Surrogate-model predictions

| Compound | Theory | Remark | Work of separation [J/m²] |
|---|---|---|---|
| Ti3O(0001) (P-31c) with a Cu(100) (Fm-3m) overlayer | ML-r²SCAN+rVV10 | - | 4.27 |
| Ge2ON2(100) (Cmc21) with a Ta5Si3(101) (I4/mcm) overlayer | ML-r²SCAN+rVV10 | this method failed a lab check: work of separation | 3.59 |